Output of a DFT surrogate for real and hypothetical materials (not first-principles results)

Calculations on interstitial F in Te in P3121 with an ML model of the study of a defect (r²SCAN+rVV10, against HSE06's band edges) (remark: further charges may be stable) yield a defect's formation energy in mid-gap, under the growth that favours it of 1.07 eV.
Calculations on orthorhombic ZnInVO4F2 in #33 (temperature: 300 K) with ML-DFT-r2SCAN yield an isotopically pure lattice thermal conductivity of 2.15 W/(m K).
Calculations on TaFe2 in P6/mmm with ML-DFT-r2SCAN yield a mean linear thermal expansion at 300 K of 7.3 ppm/K.
Calculations on Ca on GaN(0001) with ML-r²SCAN with HSE06 band edges (remark: this method failed a lab check) yield an electron barrier of 0.73 eV.
Calculations on triclinic Ba6Sc2Al3GaO15 in #1 with ML-DFT-HSE06 yield an estimated band gap of 5.37 eV.
With ML-r²SCAN+rVV10, we obtain for a V_{In}^0 center in tetragonal FeIn4 in #130 (In-rich regime) a formation energy of 0.73 eV.
Calculations on orthorhombic bismuth orthotantalate with ML-HSE06 with spin-orbit coupling where it matters, over all directions yield an electron effective mass of 1.06 m_e.
With ML-DFT-HSE06, we obtain for monoclinic SrPb2O2S in #11 an estimated band gap of 2.70 eV.
With ML-r²SCAN with HSE06's shift, we obtain for amorphous silicon magnesium calcium oxynitride (Mg/(Si+Mg+Ca) = 0.47, Ca/(Si+Mg+Ca) = 0.04, N/(N+O) = 0.24) (remark: a learned potential made the glass; this method failed a lab check) an estimated Tauc gap of 5.10 eV.
With ML-r²SCAN+rVV10, we obtain for orthorhombic Ca14Cu7GeSbPd15 in #71 a bulk modulus of 76 GPa.
With ML-DFT-HSE06, we obtain for PdRuGe4 in Cm an estimated band gap of 0.00 eV.
With ML-DFT-r2SCAN, we obtain for orthorhombic Li2PdSe2 in #36 an electronic permittivity of 8.1.
With ML-r²SCAN+D3, we obtain for a-As0.37Te0.32Se0.19Si0.12 (remark: a learned potential made the glass) a formation energy of 0.00 eV/atom.
Calculations on the β-AlGaO3/β-(AlxGa1−x)2O3 (x = 0.75) heterojunction, strained to β-Al0.25Ga1.75O3 (−201) with an ML model of a dielectric-dependent hybrid with spin–orbit coupling (remark: this method failed a lab check) yield a hole barrier from the first layer into the second of 0.19 eV.
Calculations on a-Al0.66Mg0.25Ta0.09O1.46 with an ML model of a learned potential yield a density of 3.63 g/cm³.
Calculations on a-Zr0.42Ta0.42Te0.16O2.21 with ML-DFT-r2SCAN (remark: a learned potential made the glass) yield a static dielectric constant of 19.9.
Calculations on the tetragonal Ti2Si(112) surface in #140 with ML-DFT-r2SCAN yield a surface energy of 2.35 J/m2.
With ML-r²SCAN+rVV10 with HSE06 band edges, we obtain for rhombohedral CuAlO2(01-12) on Ge(110) a valence offset (film less substrate) of -1.70 eV.
With ML-r²SCAN+rVV10, we obtain for amorphous Sb50Ti50 oxide (remark: a learned potential made the glass) a formation energy of -2.35 eV/atom.
Calculations on the Ru(Pd) alloy at 650 K with ML-DFT-r2SCAN yield a free energy of segregation to grain boundaries of -0.38 eV.
With ML-DFT-r2SCAN, we obtain for tetragonal Mg42Sc7Zn7Te2Pt3 in #115 an estimated band gap of 0.00 eV.
With ML-r²SCAN with hybrid band edges, we obtain for the GaN–amorphous Al0.6Si0.4O0.38N0.88 interface (remark: a learned potential made the glass; this method failed a lab check) an electron barrier of 2.00 eV.
With ML-DFT-r2SCAN, we obtain for the rhombohedral Ba4HfIr3O12(0001) surface in #166 a work function of 3.11 eV.
Calculations on amorphous germanium yttrium lanthanum oxynitride (Y/(Ge+Y+La) = 0.28, La/(Ge+Y+La) = 0.18, N/(N+O) = 0.22) with ML-DFT-HSE06 (remark: a learned potential made the glass) yield an estimated gap with tail states of 4.00 eV.